compound  functional  remark  Schottky barrier Φn [eV]
1L GaTe/Y (101̄0) interface  ML-r²SCAN+rVV10 with HSE06 band edges  this method failed a lab check  1.23
1L ZrS₂/Cr (110) interface  ML-r²SCAN+rVV10 with HSE06 band edges  this method failed a lab check  0.65
1L PbI₂/TaC (100) interface  ML-r²SCAN+rVV10 with HSE06 band edges  this method failed a lab check  -0.49
monolayer MoSSe (S side down) on Ru(0001)  ML-r²SCAN+rVV10 with HSE06 band edges  this method failed a lab check  0.64
1L ZrS₃/ZrTe₂ interface  ML-r²SCAN+rVV10 with HSE06 band edges  this method failed a lab check  0.36
1L WSSe (Se side down)/Zn (0001) interface  ML-r²SCAN+rVV10 with HSE06 band edges  this method failed a lab check  0.84
1L ZrS₃/CoSi₂ (111) interface  ML-r²SCAN+rVV10 with HSE06 band edges  this method failed a lab check  0.39
1L phosphorene/Ru (101̄0) interface  ML-r²SCAN+rVV10 with HSE06 band edges  this method failed a lab check  0.58
1L WSe₂/HfTe₂ interface  ML-r²SCAN+rVV10 with HSE06 band edges  this method failed a lab check  1.35
monolayer PbI2 on Pd(111)  ML-r²SCAN+rVV10 with HSE06 band edges  this method failed a lab check  0.66
monolayer ZrS3 on Ag(100)  ML-r²SCAN+rVV10 with HSE06 band edges  this method failed a lab check  0.09
monolayer BiOBr on HfTe2  ML-r²SCAN+rVV10 with HSE06 band edges  this method failed a lab check  0.00